Estimated by a model fitted to DFT

Crystal & System & Method & Remark & Thermodynamic -1/-2 level above the valence band [eV] \\
\hline
monoclinic HfO2 & Li on Hf's site next to Y on Hf's site & ML-HSE06 & shallow levels aren't counted & 1.4 \\